Read every value below as a machine-learned estimate of what the stated method would give, not as a calculation or measurement. Some random noise has been added.

Q: What is the surrogate r2SCAN+rVV10 relaxed film-substrate work of separation for Rh(111) in contact with Ti-ended 312 MAX-type Ti3SiC2(0001) across an interface containing 3.5 C atoms per square nanometre (remark: this method has passed no lab check, and failed one on pairs that react)? A: 5.8 J/m2.
The entry for the Bi(0001)-on-NiSi(011) (MnP structure) interface carrying 7.6e14 F atoms per square centimetre (remark: not checked against measurements) records the surrogate r2SCAN film-substrate work of separation (including relaxation, with the impurity remaining on the surface where it is more stable) as 0.13 J/m2.
Within the surrogate r2SCAN approximation, the relaxed film-substrate work of separation for the Cu(111)/V2O5(001) (shcherbinaite structure) interface after the addition of 9.8 atoms/nm² of C (remark: not checked against measurements) takes the value about 0.41 J/m².
Going by surrogate r2SCAN, the relaxed work of adhesion for the Fe(110)-on-PtCoO2(11-20) (delafossite structure) interface carrying Si at a coverage of 0.38 ML (remark: not checked against measurements) should be 2.3 J/m².
The surrogate r2SCAN result for the relaxed separation work of a layer of Al(001) on a substrate of Mo2C(110) (ζ-Fe2N structure) with 4.2 atoms/nm² of Cl sandwiched between them (remark: not checked against measurements) is 0.9 J/m2.
For reference, the surrogate r2SCAN work of separation after relaxation for the Bi(0001)/MnP-type NiSi(011) stack with Cl at an areal density of 12.9 nm^-2 between the layers (remark: not checked against measurements) is 0.4 J/m2.
